Output of a DFT surrogate for known or invented materials (not first-principles results)

We ran ML-DFT (r2SCAN) on La₈Ni₂Sc (Pbcm, #57) and found that its largest local moment is 0.150 μ_B.
We ran ML-r²SCAN with spin–orbit coupling on Na8Mg3Al2Sn3Se16 (I-42m) and found that its spin splitting ΔCB is 0.0 meV.
We ran ML-r²SCAN+rVV10 on the AgGaSTe(010) surface (Cc, #9) and found that its predicted surface gap is 1.10 eV.
We ran ML-r²SCAN+rVV10 on InLa₃MgTe₇ (P1̄, #2) and found that its ΔE(VB1–VB2) is 0.045 eV.